Approximate values: calculated results with some random noise added.

This section concerns a (10-12) grain boundary in Ru with O in hole 1, whose segregation energy per defect in approximate LDA (VASP, on a learned potential's structure, mesh ang: 32) is about -2.19 eV.
Result for a Σ9(221) grain boundary in Cu with C in hole 1 and C in hole 3 and O for its roomy atom and S for its tight atom, approximate r2SCAN (Ansatz, on a learned potential's structure, mesh ang: 32) level, segregation energy per defect: -0.4 eV.
With the approximate r2SCAN (VASP, on a learned potential's structure, cutoff ev: 450, mesh ang: 32, semicore: True) functional, the segregation energy per defect for a (10-11) grain boundary in Ru with interstitial C at site 3 and substitutional C at the loose site (2-fold supercell) works out to about 0.09 eV.
For a (10-15) grain boundary in Ru with C in hole 1 and C in hole 3 and O for its tight atom, the segregation energy per defect at the approximate r2SCAN (Ansatz, on a learned potential's structure, coarse mesh) level of theory is -1.91 eV.
The approximate r2SCAN functional places the segregation energy per defect for the W Σ3(112) GB with two H interstitials (sites 1 and 3) at -0.49 eV.
Approximate r2SCAN | a 4-fold supercell of the copper Σ3(112) grain boundary containing interstitial carbon at position 1 | segregation energy per defect | -0.96 eV
If you need the segregation energy per defect for a Σ = 5 (100) twist boundary in tungsten with nitrogen occupying interstice 2, approximate r2SCAN (Ansatz, on a learned potential's structure, grain ang: 16, mesh ang: 32, relaxed ang: 10) gives about -2.96 eV.
Within the approximate r2SCAN approximation, the segregation energy per defect for a Σ5(310) CSL boundary in Cu decorated with P at interstice no. 1 takes the value -0.5 eV.
Within the approximate LDA (VASP, on a learned potential's structure, mesh ang: 32) approximation, the segregation energy per defect for the iridium Σ11(113) boundary hosting oxygen in interstitial void no. 3 takes the value about -1.35 eV.
